Estimated by a model fitted to DFT

- LaAlO3 (space group R-3c), Y migration by the interstitial mechanism, rhombohedral, charge +3: estimated r2SCAN migration energy 2.03 eV
- SiO2 (space group P3221), C migration by the interstitial mechanism, α-quartz, charge +4: surrogate r2SCAN migration energy 1.22 eV
- SiC (space group F-43m), W_i in charge state 0, 3C: surrogate r2SCAN energy barrier for diffusion (excluding formation) 2.02 eV
- rock-salt MgO, Sn_Mg–V_Mg pair in the -2 charge state: ML-r2SCAN migration barrier 2.46 eV
- zinc-blende CdTe, +2 state of the Ge interstitial: ML-HSE06 migration barrier 0.85 eV
- ZnTe (space group F-43m), Re(i) with charge 0, zinc-blende: ML-r2SCAN diffusion barrier 0.98 eV
- ZnSe (space group F-43m), Si interstitial [-2], zinc-blende: ML-estimated r2SCAN migration barrier 0.88 eV
- Ga2O3 (space group C2/m), W migration by the interstitial mechanism, β-phase, charge +2: ML-estimated r2SCAN migration barrier 1.28 eV
- rhombohedral YOF, vacancy-assisted Zr on Y sites (with V_Y) in charge state -2: ML-predicted HSE06 hopping barrier for long-range diffusion 3.09 eV
- TiO2, Pd interstitial in charge state +3, rutile: ML-predicted r2SCAN migration enthalpy 1 eV
- SnO2 (space group P42/mnm), migration of interstitial W, rutile, charge +2: surrogate r2SCAN hopping barrier for long-range diffusion 1.64 eV
- Y2O3, Na interstitial in charge state +1, bixbyite: ML-estimated r2SCAN activation energy for migration 1.41 eV
- wurtzite GaN, F_N with a neighbouring V_N in the +1 charge state: estimated r2SCAN migration barrier 3.8 eV
- Si (space group Fd-3m), migration of interstitial Ge, diamond-cubic, charge +1: ML-estimated r2SCAN migration energy 0.7 eV
- Ge, Ru_Ge bound to a nearest-neighbour Ge vacancy in the 0 charge state, diamond-cubic: ML-estimated HSE06 hopping barrier for long-range diffusion 1.53 eV
- ZnO (space group P63mc), diffusing Ti interstitials in charge state +3, wurtzite: ML-r2SCAN energy barrier for diffusion (excluding formation) 1.18 eV
- wurtzite aluminum nitride (space group P63mc), interstitial vanadium diffusion, triply positive: ML-estimated r2SCAN meta-GGA migration barrier 2.1 eV
- Si3N4 (space group P63/m), interstitial Zn diffusion, β-phase, charge +2: ML-r2SCAN rate-limiting migration barrier 0.04 eV
- rutile GeO2, diffusing C interstitials carrying total charge -2: estimated r2SCAN diffusion barrier 1.75 eV
- WSe2 (space group P63/mmc), F interstitial, q = +1, bulk 2H: ML-estimated r2SCAN migration barrier 1.39 eV
- HfO2, Hf-site In with an adjacent Hf vacancy with charge -5, monoclinic: surrogate r2SCAN migration barrier 2.25 eV
- GaP, Ru interstitial, q = +3, zinc-blende: ML-estimated HSE06 migration barrier 1.7 eV
- TiN (space group Fm-3m), Br hopping via vacancies, rock-salt, on N's site, paired with a vacancy of N: ML-r2SCAN kinetic barrier to long-range diffusion 3.68 eV
- LiTaO3 (space group R3c), -1 state of Br atom at an interstitial site, rhombohedral: estimated r2SCAN migration energy 1.14 eV